Surrogate-model predictions for real and hypothetical materials (not simulated directly)

crystal  method  remark  work of separation [J/m²]
P (010)/BeTe (110) interface  ML-r2SCAN+rVV10  this method failed a lab check  0.2
OsP2 (101)/SiS2 (010) interface  ML-r2SCAN+rVV10  this method failed a lab check  0.5
Fm-3m KBr(100) on Fm-3m SrO(100)  ML-r2SCAN+rVV10  this method failed a lab check  0.3
ZrN (100)/MoP (10-10) interface  ML-r2SCAN+rVV10  this method failed a lab check  2.4
Ca2SiO4 (010)/SrTiO3 (100) interface  ML-r2SCAN+rVV10  this method failed a lab check  1.5
WN (0001)/PtTe (0001) interface  ML-r2SCAN+rVV10  this method failed a lab check  2.4
Cmc21 BaZnF4(010) on P-4m2 AlInP2(001) [zincblende (100)], fit 3  ML-r2SCAN+rVV10  this method failed a lab check  0.5
K3OI (110)/Al2AsSb (112) [P-4m2] [zincblende (110)] interface  ML-r2SCAN+rVV10  this method failed a lab check  0.3